## GaAs/In0.375Al0.625As heterojunction, coherently strained to (110)-oriented GaAs
ML-HSE06 + spin-orbit coupling results
remark: this method failed a lab check
barrier height for holes going from GaAs to In0.375Al0.625As: 0.1 eV